Estimates, from a fitted model

Columns: ML-estimated band gap [eV]; ML-estimated bulk modulus [GPa]; ML-estimated modulus of elasticity [GPa]; ML-estimated mean atomic volume [Å^3]; ML-estimated highest phonon frequency [cm^-1]
Mg2GeS4: 3.2, 56, 77, 20, 440
Ga₂ZnSe₂Te₂: 2.0, 41.7, 61, 27, 249
Pd0.9Ir0.1O: 0.69, 197, 118, 11.9, 644
Na0.6Rb0.4BiF6: 4.1, 10.4, 19.6, 16.5, 594
CoMg₄P₄ (P1, #1): 1.1, 69, 104, 18.3, 425
Rb0.16K3.84BaGe3O9: 4.6, 49.1, 60, 17.5, 845
TaCs₃Cl₈O₂₄ (P31c, #159): 5.6, 12.2, 18.8, 17.4, 1100
CeGaSe3: 1.6, 52, 61, 26, 258
Li₃AsS₄·6H₂O: 4.1, 15.8, 19.3, 12.1, 2541
P21 K5Se12Au: 1.5, 18.2, 24.5, 30, 268
MoMgSr₂S₆: 1.4, 56, 65, 22, 454
Ru₂LuSr₃O₉: 0.78, 146, 152, 13.1, 754
Mg0.95Ca0.05O: 7.5, 159, 287, 9.6, 535
CuK₁₃Sb₂Te₃H₁₅: 2.4, 15.0, 23.9, 23, 1520
AgAlRb₂Br₆: 3.8, 15.4, 17.2, 33, 339
BiOBr₀.₅₆I₀.₄₄: 1.9, 41.2, 54, 22, 476
I41/amd Y0.99Eu0.01PO4: 8.6, 145, 163, 12.0, 1063
Y₅Cl₂Br₉: 1.4, 22.3, 29.6, 30, 265
FeVRbO₄: 1.2, 40.1, 54, 16.4, 893
NaTa₃Bi₄O₁₂: 3.4, 98, 130, 13.8, 833
Zn0.96Mo0.04S: 3.3, 76, 85, 19.9, 330
Mo₃H₉Br₃N₄O₄: 2.5, 17.3, 29.2, 13.7, 2747
AsO2F: 4.8, 28.2, 55, 12.6, 1001
Cs₂Na₀.₉₆Li₀.₀₄BiCl₆: 3.3, 20.1, 26.7, 32, 268